PbClF(001) on ZrS$_2$(0001)
functional: ML-r2SCAN+rVV10 with HSE06 band edges
VBO (PbClF − ZrS$_2$): -1.16 eV

orthorhombic BaTiO$_3$(010) on cubic CdSe(111)A
functional: ML-r2SCAN+rVV10 with HSE06 band edges
VBO (BaTiO$_3$ − CdSe): -1.87 eV

I4/mcm BaTe2(100) on C2/c GdNbO4(22-1)
functional: ML-r2SCAN+rVV10 with HSE06 band edges
remark: 4f levels left out
VBO (BaTe$_2$ − GdNbO$_4$): 3.73 eV

MgF$_2$(100) on BaF$_2$(110)
functional: ML-r2SCAN+rVV10 with HSE06 band edges
VBO (MgF$_2$ − BaF$_2$): -0.91 eV

P4/nmm BiOCl(001) on R-3m YOF(01-12), fit 2
functional: ML-r2SCAN+rVV10 with HSE06 band edges
VBO (BiOCl − YOF): -0.60 eV

GdGaO$_3$(110) on ilmenite-type CaSnO$_3$(0001)
functional: ML-r2SCAN+rVV10 with HSE06 band edges
remark: 4f levels left out
VBO (GdGaO$_3$ − CaSnO$_3$): -0.02 eV

PbTe(100) on BiO$_2$(001)
functional: ML-r2SCAN+rVV10 with HSE06 band edges
VBO (PbTe − BiO$_2$): 2.36 eV

Cmcm Sr2Ta2O7(010) on F-43m ZnSe(111)A, fit 2
functional: ML-r2SCAN+rVV10 with HSE06 band edges
VBO (Sr$_2$Ta$_2$O$_7$ − ZnSe): -2.84 eV